# ML estimates for real and hypothetical materials

(NbO)2(C2O4)(OH)2·2H2O in P-1, no. 2 | ML-r2SCAN+U+rVV10 (remark: without LO-TO splitting) | highest zone-center phonon: 3590 cm-1
CuFeSc2O6 in P-1, no. 2 | ML-r2SCAN+U (remark: without LO-TO splitting) | highest zone-center phonon: 656 cm-1
La5Nb15Ge16 in P2_1/c, no. 14 | ML-DFT-r2SCAN (remark: without LO-TO splitting) | highest zone-center phonon: 298 cm-1
Sr4ZnTcBiH8 in C2/c, no. 15 | ML-DFT-r2SCAN (remark: without LO-TO splitting) | highest zone-center phonon: 1614 cm-1
CrPt3Zn2 in C2/m, no. 12 | ML-DFT-r2SCAN (remark: without LO-TO splitting) | highest zone-center phonon: 249 cm-1
Nb2Si2Ag6Se11 in P-43m, no. 215 | ML-r2SCAN+rVV10 (remark: without LO-TO splitting) | highest zone-center phonon: 437 cm-1
CaLaNi2 in R3m, no. 160 | ML-DFT-r2SCAN (remark: without LO-TO splitting) | highest zone-center phonon: 210 cm-1
Pb8BrCl3O4F4 in Cmme, no. 67 | ML-DFT-r2SCAN (remark: without LO-TO splitting) | highest zone-center phonon: 488 cm-1
Sr4FeSi3Au4 in Pmm2 | ML-DFT-r2SCAN (remark: without LO-TO splitting) | highest zone-center phonon: 290 cm-1
BaLaZrTaO4N2 in Pc, no. 7 | ML-DFT-HSE06 (remark: without LO-TO splitting) | highest zone-center phonon: 908 cm-1
MnTaF6 in R-3, no. 148 | ML-DFT-r2SCAN (remark: without LO-TO splitting) | highest zone-center phonon: 636 cm-1
CaGaB2O5(OH) in Pna21 | ML-DFT-r2SCAN (remark: without LO-TO splitting) | highest zone-center phonon: 3569 cm-1
ZnCuSn2 in Cmcm | ML-DFT-r2SCAN (remark: without LO-TO splitting) | highest zone-center phonon: 201 cm-1
GeH4Sb3O7 in P-1, no. 2 | ML-r2SCAN+U+rVV10 (remark: without LO-TO splitting) | highest zone-center phonon: 3475 cm-1
ErPd2Si2 in I4/mmm, no. 139 | ML-DFT-r2SCAN (remark: without LO-TO splitting) | highest zone-center phonon: 461 cm-1
Sc12InCu3As3S13 in P321, no. 150 | ML-r2SCAN+U (remark: without LO-TO splitting) | highest zone-center phonon: 354 cm-1
RbAg2AsO4 in I-42m, no. 121 | ML-DFT-r2SCAN (remark: without LO-TO splitting) | highest zone-center phonon: 769 cm-1
SiNb3S6 in P63/mcm | ML-DFT-r2SCAN (remark: without LO-TO splitting) | highest zone-center phonon: 423 cm-1
Li2Ag2GeTe2PdO12 in P-4m2, no. 115 | ML-DFT-r2SCAN (remark: without LO-TO splitting) | highest zone-center phonon: 746 cm-1
In5Ag3SnBi12 in Cm, no. 8 | ML-DFT-r2SCAN (remark: without LO-TO splitting) | highest zone-center phonon: 142 cm-1
NaBi(CO3)2 in C2/c, no. 15 | ML-DFT-r2SCAN (remark: without LO-TO splitting) | highest zone-center phonon: 1540 cm-1
cupric chromate in Cmcm, no. 63 | ML-r2SCAN+U (remark: without LO-TO splitting) | highest zone-center phonon: 981 cm-1
Na2Cu6Ge2Te2S5 in P2/c, no. 13 | ML-HSEsol (remark: without LO-TO splitting) | highest zone-center phonon: 397 cm-1
Na2Np2O7 in P21/c | ML-DFT-r2SCAN (remark: without LO-TO splitting) | highest zone-center phonon: 826 cm-1